Estimates, from a fitted model

By comparison, the ML-estimated refractive index n of Mn0.38Cr2Co0.62O4 (Fd-3m) is 2.3.